ML estimates for possibly hypothetical materials (not first-principles results):

Co3O (space group R-3c), (20-25) surface / ML-DFT (PBEsol) / surface energy σ: 1.7 J m⁻²
SrMgSiO4 (space group Pnma) / ML-r²SCAN and HSE06 / electronic dielectric constant: 2.7
CsCuSe2 (space group Ibam) / ML-r²SCAN and r²SCAN+rVV10 / electronic dielectric constant: 6.5
NaNi4As12 (space group Pca21) / ML-DFT (PBEsol) / rigidity modulus: 52 GPa
KNp(TeO4)2 (space group P-1) / ML-r²SCAN and HSE06 / electronic dielectric constant: 3.9
a-SiO$_2$/a-HfO$_2$ (oxide layer: 75% V + 25% Ag) / ML-DFT (r2SCAN) (remark: a learned potential made the glass; this method failed a lab check; the HfO2 is largely crystalline) / ΔV$_{th}$: -0.43 V
ordered K$_{0.5}$Na$_{0.5}$Br(10$\bar{1}$4) (space group R$\bar{3}$m) / ML-DFT (r2SCAN) / E$_{vac}$ − E$_{VBM}$: 6.3 eV
ordered Sn$_{0.75}$Ge$_{0.25}$O (space group R3m) / ML-r²SCAN+rVV10, quasi-harmonic to first order / average linear CTE at 300 K (r2SCAN): 14 10⁻⁶/K
cubic gallium nitride (110) on top of cubic lanthanum hafnate (110) / ML-r²SCAN+rVV10 with HSE06 band edges / hole barrier from GaN into La$_2$Hf$_2$O$_7$: 1.2 eV
C$_9$H$_8$N$_4$O$_2$S (space group P$\bar{1}$) / ML-DFT (r2SCAN) / hole effective mass: 8 m₀
Ga$_3$RhSr (space group I4mm) / ML-DFT (r2SCAN) / electron-phonon resistivity at 300 K: 26 μΩ-cm
P$_2$Se$_4$Si (space group R$\bar{3}$m) / ML-hybrid DFT (HSE06) / estimated energy band gap: 0.3 eV